## Cu3Au(111) on Si-ended La2SiO5(010) (X1 oxyorthosilicate structure)
ML-r2SCAN+rVV10 with HSE06 band edges results
n-SBH: 2.47 eV

## cubic ordered AlSb₀.₇₅As₀.₂₅ (space group P-43m), aluminum vacancy defect, in the growth that favours it most
ML-r2SCAN+rVV10 with HSE06 band edges results
remark: further charges may be stable
formation energy with the Fermi level at midgap: 2.55 eV

## monoclinic Ge₈H₁₂Cl₆O₄ (space group P2₁)
ML-r2SCAN+rVV10 results
effective mass of electrons: 1.87 m₀

## a-S₂₄Se₆₀Sn₁₆
ML-DFT (r2SCAN) results
remark: a learned potential made the glass
static dielectric constant: 8.9

## 1L WSi₂N₄ supported on Ru(10-11)
ML-r2SCAN+rVV10 with HSE06 band edges results
remark: this method failed a lab check
n-SBH: 0.61 eV

## ScSe/ZnS(001) stack
ML-DFT (r2SCAN) results
interfacial energy: -0.81 J m-2

## tetragonal BaMgSi (space group P4/nmm), Mg and Si on each other's sites, charge: 0
ML-DFT (r2SCAN) results
formation energy of a pair of neighbouring anti-site defects: 2.87 eV

## LuMg on amorphous ZrO2
ML-DFT (r2SCAN) results
remark: a learned potential made the glass; this method failed a lab check
effective workfunction Φ_eff: 3.56 eV

## a-Ga₂O₃-MgO-In₂O₃ (34.4 mol% Ga₂O₃ and 18.3 mol% In₂O₃, balance MgO)
ML-DFT (r2SCAN) results
remark: a learned potential made the glass
static dielectric constant: 12.2

## orthorhombic Mn₄ReB₁₂Ru (space group Immm)
ML-DFT (r2SCAN) results
formation energy: -0.28 eV/atom

## monoclinic CuSb₄ (space group C2/m)
ML-r2SCAN+rVV10 results
incompressibility: 51.1 GPa

## Ba12Sb6As2P3 (space group Pm)
ML-DFT (r2SCAN) results
ωp: 1.03 eV